Machine-learning estimates (not calculations):

[ML-r²SCAN] K4Li8AsP3O16 in P-1: net magnetic moment μ = 0.00 μB per atom